Estimated by a model fitted to DFT

{"formula": "MgCu2 (100)/α-W (110) stack", "xc": "ML-estimated r2SCAN+rVV10", "work of interfacial separation [J m⁻²]": 3.61}